Machine-learning estimates, not calculations

According to estimated HSE06, the Al_Mg-Se_O complex in B1 MgO has a binding energy for E_F pinned at the valence band's top of -0.81 eV. According to ML-estimated r2SCAN, interstitial Nb atoms, q = +1 in GaN [P63mc] (wurtzite) has a migration barrier of 1.68 eV.